ML-DFT-r2SCAN predicts that LaYScSnO (#156) has a bulk resistivity at room temperature of 74 uOhm cm. ML-r2SCAN+rVV10 predicts that Al0.68Zr0.2La0.12O1.6 glass (remark: a learned potential made the glass) has a formation energy of -3.40 eV per atom. ML-HSE06+SOC predicts that the gallium arsenide/Al0.5Ga0.5As0.375Sb0.625 heterojunction on InAs(001) (remark: this method failed a lab check) has a CBM of the second layer relative to the first layer of 0.86 eV. ML-r2SCAN+rVV10 predicts that In0.44Zn0.26Sn0.21Hf0.09O1.52 glass (remark: a learned potential made the glass) has a mass density ρ_m of 6.86 g/cc.